Machine-learning estimates, not calculations

At the ML-estimated HSE06 level, Ga occupying one P site paired with one Al atom in place of a host In atom at nearest-neighbour distance in zinc-blende InP shows a binding energy with pair and constituents neutral of 0.22 eV.

According to ML-r2SCAN, Fe_C + V_C complex in charge state -1 in diamond has a migration barrier of 7.09 eV.

According to estimated HSE06, the Be_Hf substitutional defect as a nearest neighbour of Al at a site normally held by Hf in monoclinic HfO2 [P21/c] has a binding energy (positive if they attract) (Al_Hf(-1) + Be_Hf(-2) → Al_Hf–Be_Hf(-3)) of -0.03 eV.

At the ML-predicted HSE06 level, Sb in place of one Zr atom beside Ca at a Hf site in HfZrO4 [Pc] (an ordered alloy) shows a pair binding energy at total charge +1 of 0.32 eV.

According to estimated r2SCAN, Sb migration by the interstitial mechanism in ZnSe [F-43m] (zinc-blende, charge +3) has a migration barrier of 1.13 eV.

At the estimated HSE06 level, a complex of the Li_i defect and the Te_O substitutional defect at nearest-neighbour separation in cubic In2O3 (remark: shallow levels aren't counted) shows a (+7/+5) level measured from the valence band maximum of 0.34 eV.

According to ML-HSE06, a B_W substitution paired with Cd substituting for W in tungstenite (WS2) [P63/mmc] (remark: shallow levels aren't counted) has a transition level for -2/-3 relative to the VBM of 1.25 eV.

At the ML-estimated HSE06 level, Mg substituting for Si next to Sr on the Si site in β-Si3N4 shows a binding energy of the complex formed via Mg_Si(-2) + Sr_Si(0) → Mg_Si–Sr_Si(-2) of 0.88 eV.

According to ML-HSE06, the B-on-Si substitution and Mg occupying one Si site on neighbouring sites in Si2N2O [Cmc21] has a binding energy for E_F pinned at the valence band's top of 1.06 eV.

At the estimated HSE06 level, a nearest-neighbor pair of an In atom occupying a Zr site and Ca at a Si site in zircon, ZrSiO4 (remark: shallow levels aren't counted) shows a -2/-3 transition level relative to the CBM (downward) of 4.08 eV.

According to ML-HSE06, a complex of Hf replacing a Zn atom and In on the Zn site in ZnTe [F-43m] has a stabilization energy of the pair in Hf_Zn(+2) + In_Zn(+1) → Hf_Zn–In_Zn(+3) of -0.52 eV.

According to ML-estimated HSE06, a nearest-neighbor pair of In substituting for Mo and Ga on the S site in 2H-MoS2 [P63/mmc] has a binding energy of the pair in charge state 0 of 1.07 eV.

According to estimated HSE06, C on Ga's site next to Zr on Ga's site in wurtzite GaN has a pair binding energy (C_Ga(+1) + Zr_Ga(+1) + 2 e⁻ → C_Ga–Zr_Ga(0)) of 0.79 eV.

At the ML-HSE06 level, a nearest-neighbor pair of a Na_i interstitial and a K_i interstitial in crystalline InGaZnO4, with Ga and Zn ordered in rows shows a binding energy with the Fermi level at the conduction band's bottom of -0.19 eV.

At the estimated HSE06 level, C at an interstitial site immediately neighbouring the Lu_Ca substitutional defect in fluorite CaF2 shows a binding energy (positive if they attract) (Lu_Ca(+1) + C_i(+2) → Lu_Ca–C_i(+3)) of -0.69 eV.

At the surrogate HSE06 level, Na on Ga's site next to P on Ga's site in monoclinic Ga2O3 shows a binding energy (positive if they attract) (Na_Ga(-2) + P_Ga(+2) → Na_Ga–P_Ga(0)) of 1.96 eV.